We used a machine-learned model to estimate what the named method would give for every value below; these are not calculations or measurements. Some random noise has been added.

Method: surrogate DFT-r2SCAN; property: segregation energy (final minus initial energy as the dopant leaves the semiconductor interior for the best interface site); structure: an interface between NiAs2 and Si(001) containing the gold interstitial (remark: an idealized interface); value: -2.4 eV.
If you need the segregation energy (negative when the best interface site is more stable than a site inside the semiconductor) for tin at a site normally held by Si in the interfacial region of Mo/Si(110) (remark: an idealized interface), surrogate DFT-r2SCAN gives -0.3 eV.
The interfacial dopant segregation energy for the Mg/SiGe(110) interface with one indium atom in place of a host Si atom (remark: an idealized interface), according to surrogate DFT-r2SCAN, is -1.3 eV.
Surrogate DFT-r2SCAN predicts the best-site segregation energy (interface minus semiconductor interior) for aluminum occupying one Si site at an interface site in the Ir/Si(001) stack (remark: an idealized interface) to be -2.1 eV.
With the surrogate DFT-r2SCAN functional, the segregation energy per atom (most stable interface position minus a position inside the semiconductor) for the YGe/Si(111) heterointerface hosting a single carbon atom replacing Si (remark: an idealized interface) works out to -0.8 eV.
In surrogate DFT-r2SCAN, the dopant segregation energy (best interface site relative to the semiconductor interior, negative if the interface is preferred) associated with a single gold interstitial at the interface of Zr2Rh on Ge(111) (remark: an idealized interface) is -3.2 eV.
Within surrogate DFT-r2SCAN, the segregation energy (dopant energy at the best interface site minus that inside the semiconductor) for the Zn_i defect placed at the TaIr3-on-Si(110) interface (remark: an idealized interface) comes to -2.2 eV.
We consider chlorine at an interstitial site at the interface of a-Ti0.6Zn0.4O1.6 on SiGe(001) (remark: an idealized interface; a learned potential made the glass), for which the surrogate DFT-r2SCAN bulk-to-interface transfer energy (dopant energy at the best interface site minus that in the semiconductor) is about -4.1 eV.
In this work, the interface segregation energy (lowest-energy interface site minus semiconductor bulk site) for a single manganese interstitial at the buried interface of a-Sc0.9Hf0.1O1.55-covered Si(001) (remark: an idealized interface; a learned potential made the glass) at the surrogate DFT-r2SCAN level is 0.14 eV.
Property: segregation energy (dopant energy at the best interface site minus that inside the semiconductor); system: an interstitial silver atom at the boundary between Si(001) and a film of TiIr (remark: an idealized interface); surrogate DFT-r2SCAN value: -2.6 eV.
For the segregation energy per atom (most stable interface position minus a position inside the semiconductor) of interstitial silver at the interface of Si(110) with an overlayer of Sb (remark: an idealized interface), surrogate DFT-r2SCAN yields about -2.1 eV.
